# Output of a DFT surrogate for possibly hypothetical materials

According to ML-DFT (r2SCAN), the (100) cubic Sb4Ir7As6 surface in #229 has a specific surface energy of 0.77 J/m^2. According to ML-DFT (r2SCAN), the (10-10) hexagonal ScTiC2 surface in #194 has a specific surface energy of 1.83 J/m^2.